Estimates, from a fitted model

Columns: ML-estimated high-frequency dielectric constant; ML-estimated thermal expansion coefficient [10⁻⁶/K]; ML-estimated highest phonon frequency [cm⁻¹]; ML-estimated band gap [electron volts]; ML-estimated Debye temperature [K]
PdSnF6, 2.39 22.2 590 3.12 273
Lu2Mo4O11, 6.1 7.5 820 0.80 447
In2Fe0.92Ni0.08S4, 7.0 10.7 380 1.35 262
CoAl2HoLiS6, 5.3 11.9 500 2.10 322
K3CsBr4, 2.38 39.7 120 6.88 149
Y0.06BiB2.94O6, 3.16 42.7 1500 4.39 359
Ti4Ni3CaO12, 5.6 10.2 770 2.25 658
Al0.64In0.13I0.023Ga0.207N, 4.59 4.5 810 4.09 681
Ca0.35Tb1.65CoO4, 4.39 10.3 700 2.54 422
Hf0.2Y0.8O1.9, 3.95 9.7 770 4.85 507
As2H12Mn, 3.52 26.8 2500 4.29 260
Zr0.15Hf0.85Se2Cl12, 3.73 31.5 430 3.33 152
Al8CuO16Y2, 3.19 6.2 890 3.54 713
MnBi0.3Sb1.7Te4, 29.9 16.0 170 0.17 165
Cd0.15Cu0.85I2 (space group C2/m), 6.3 22.1 180 1.54 133
AuI3, 10.7 35.3 180 1.00 104